Estimates, from a fitted model

For each compound: ML-estimated thermal conductivity [W/(m K)]; ML-estimated bulk modulus [GPa]; ML-estimated mean atomic volume [Å³]; ML-estimated heat of formation [eV/atom]
Ba2ZnGe2 = 1.1, 39, 30, -0.56
CrPd2Cu = 37, 150, 14.0, -0.15
Ga5Yb3O12 = 5.9, 180, 11.4, -2.9
FeBaBr4 = 0.74, 22, 31, -1.7
TiCoSm2O6 = 2.1, 170, 11.8, -3.2
K0.2Li0.8InSe2 = 2.1, 32, 26, -1.0
Zr0.97Pt0.03Br3.23 = 1.0, 14, 32, -1.6
W10Nd6O39 = 2.0, 66, 14.9, -2.7
BiCoHf = 9, 130, 19.3, -0.44
GaGd3S6 = 1.4, 75, 22, -2.0
Sc0.93Er0.07AlO3 = 5.7, 220, 9.5, -3.7
LiY0.9Lu0.1F4 = 4.9, 80, 11.9, -4.1
BiSnTe3 = 0.62, 35, 33, -0.23
Mg0.92In0.08Tl = 37, 40, 24, -0.09
Pd3Hf3O4 = 10, 200, 13.1, -2.3
ZnV5Te8 (I-4m2) = 1.7, 58, 24, -0.51